# Predictions of a model fitted to DFT for real and hypothetical materials (not calculations)

| Formula | Symmetry | Functional | Result |
|---|---|---|---|
| BaLaGa3O7 | Cmm2 | ML-r²SCAN | high-frequency relative permittivity 3.5 |
| MgSb2S4 | C2/m | ML-r²SCAN and r²SCAN+rVV10 | high-frequency relative permittivity 7.2 |
| Na2Ba2O3 | Pca21 | ML-r²SCAN | high-frequency relative permittivity 3.6 |
| Na3Lu3(BO3)4 | P63mc | ML-r²SCAN | high-frequency relative permittivity 2.8 |
| LiAg3Te2 | P21/c | ML-r²SCAN and r²SCAN+rVV10 | high-frequency relative permittivity 11 |
| SrPtV2O8 | P-3m1 | ML-HSE06, on the structure from r²SCAN | HSE06 electronic dielectric constant 4.0 |
| LiCdAlP2 | I212121 | ML-r²SCAN | high-frequency relative permittivity 8 |
| Na2LuScW4O16 | P-1 | ML-HSE | high-frequency relative permittivity 3.8 |
| K2CN2 | I4/mmm | ML-r²SCAN | electronic contribution to the dielectric constant from r2SCAN 2.5 |
| C5H3N3O5 | Pna21 | ML-r²SCANh | high-frequency relative permittivity 2.9 |
| CeSeF | P4/nmm | ML-r²SCAN+U and PBEsol+U | high-frequency relative permittivity 7.0 |
| Cu2HfTeSe2 | C2/m | ML-r²SCAN | electronic contribution to the dielectric constant from r2SCAN 10 |